Surrogate-model predictions

ML-r²SCAN+rVV10 run on HfSi(110) [Pnma]/ErNiSb(110) [F4̄3m] interface (remark: this method failed a lab check: work of separation) finished: work of separation (WoS) = 2.32 J/m²